- Sc4MgGa5 (#123): ML-DFT-r2SCAN ΔHf -0.54 eV atom⁻¹
- glassy Ge0.59Y0.41O1.79: ML-r²SCAN with HSE06's shift (remark: a learned potential made the glass; this method failed a lab check) predicted Eg (Tauc) 4.78 eV
- NiB/Si(100) metal-semiconductor junction: ML-DFT-r2SCAN interface energy E_int 0.53 J/m2
- RbY(SeO4)2 (P-3): ML-DFT-r2SCAN predicted bandgap energy 5.07 eV